# Values estimated by a neural network (not simulated directly)

* InSiS3 in R-3, magnesium substitutional on indium: ML-r2SCAN (remark: further charges may be stable) (0/−1) level relative to the valence band maximum 0.46 eV
* Li2Ge2MoS7O in P6_322, aluminum substitutional on germanium: ML-HSE06 (remark: further charges may be stable) (0/−1) level relative to the valence band maximum 0.65 eV
* alpha-BaHf(PO4)2, potassium substitutional on barium: ML-DD-RSH-CAM (remark: further charges may be stable) (0/−1) level relative to the valence band maximum 2.44 eV
* Y24Al7OsO48 in Cm, Zn on Y's site: ML-HSE06 (remark: further charges may be stable) (0/−1) level relative to the valence band maximum 0.78 eV
* MgSnSb2 in I-42d, Mg vacancy: ML-HSE06 (remark: further charges may be stable) (0/−1) level relative to the valence band maximum 0.23 eV
* Zn3TeS2 in Cmc21, Zn on S's site: ML-r²SCAN with HSE06 band edges (remark: further charges may be stable) (0/−1) level relative to the valence band maximum 2.11 eV
* InB7N8 in Cm, nickel substitutional on indium: ML-HSE06 (remark: further charges may be stable) (0/−1) level relative to the valence band maximum 1.66 eV
* GaN in F-43m, silicon substitutional on nitrogen: ML-r²SCAN with HSE06 band edges (remark: further charges may be stable) (0/−1) level relative to the valence band maximum 2.02 eV
* BaGaON in Pca2_1, silicon substitutional on nitrogen: ML-DD-RSH-CAM (remark: further charges may be stable) (0/−1) level relative to the valence band maximum 2.44 eV
* AlSb in P6_3mc, carbon substitutional on antimony: ML-r²SCAN+rVV10 with HSE06 band edges (remark: further charges may be stable) (0/−1) level relative to the valence band maximum 0.05 eV
* AgCd2AlS4 in I-42m, Li on Cd's site: ML-r²SCAN with HSE06 band edges (remark: further charges may be stable) (0/−1) level relative to the valence band maximum 0.47 eV
* Y3AlO6 in Cmc2_1, native oxygen interstitial: ML-r²SCAN with HSE06 band edges (remark: further charges may be stable) (0/−1) level relative to the valence band maximum 2.31 eV